Within ML-r2SCAN+rVV10, the Nb$_2$C(100)/BiTaO$_4$(100) interface (remark: this method failed a lab check) is found to have a work of separation per unit area of 3.19 J m⁻².